Calculated results with some random noise added

formula	symmetry	system	method	remark	result
2H-WSe2	P63/mmc	nearest-neighbor pair of Cl in place of one Se atom and Cl in place of one Se atom	approximate HSE06	-	binding energy (positive if they attract) (Fermi level at the conduction band's bottom) 0.61 eV
ZB InP	-	Cd on In's site next to a vacancy of P	approximate HSE06	at or just beyond a band edge in HSE06	ε(0/-1) referenced to the valence band edge 1.72 eV
3C-SiC	-	C occupying one Si site in the first coordination shell of one C atom in place of a host Si atom	approximate HSE06	-	complex binding energy for total charge +1 -0.02 eV
beta-Ga2O3	C2/m	single S atom replacing O paired with substitutional Ge on the Ga site at nearest-neighbour distance	approximate HSE06	Ge_Ga–S_O(+5) may not be converged; the host may rearrange around Ge_Ga–S_O(+5)	ε(+5/+3) − E_V 0.69 eV
GeO2	P3121	Mg migration by the interstitial mechanism, α-quartz, charge +2	approximate HSE06	-	migration barrier (along [0 0 1]) 0.15 eV
zinc-blende AlAs	-	+1 state of H atom at an interstitial site	approximate r2SCAN	-	diffusion barrier (in all three dimensions) 0.07 eV
wurtzite ZnO	-	nearest-neighbor pair of N at an O site and substitutional F on the O sublattice	approximate HSE06	F_O–N_O(+5) has rearranged away from the named sites; F_O–N_O(+5) may not be converged; the host may rearrange around N_O(+3)	energy lowering upon pairing, F_O(+1) + N_O(+3) + h⁺ → F_O–N_O(+5) -1.48 eV
silicon	-	In at a site normally held by Si next to an interstitial H atom	approximate HSE06	-	binding energy (positive if they attract) (between neutral defects) 1.7 eV